crystal, functional, intergranular segregation free energy [eV]
Te impurity in Co at T = 600 K, ML-r²SCAN, -0.85
Hf in Pd at 550 K, ML-r²SCAN, -0.02
Mg impurity in Ir at T = 800 K, ML-r²SCAN, -0.39
Tc impurity in Ag at T = 400 K, ML-r²SCAN, -0.04
K in Co at 800 K, ML-r²SCAN, -1.85
Zr in Ag at 900 K, ML-r²SCAN, -0.12
Bi impurity in Pt at T = 600 K, ML-r²SCAN, -0.70
Tl impurity in Au at T = 900 K, ML-r²SCAN, -0.36
Hg impurity in Cu at T = 600 K, ML-r²SCAN, -0.53
H impurity in Cu at T = 500 K, ML-r²SCAN, -0.22
Se impurity in Al at T = 500 K, ML-r²SCAN, -0.92
Pt impurity in Ti at T = 850 K, ML-r²SCAN, -0.42
Mo in an hcp Co matrix (T = 900 K), ML-r²SCAN, -0.25
I impurity in Co at T = 600 K, ML-r²SCAN, -1.27
Ca impurity in Ru at T = 450 K, ML-r²SCAN, -1.19
Cd impurity in Au at T = 650 K, ML-r²SCAN, -0.23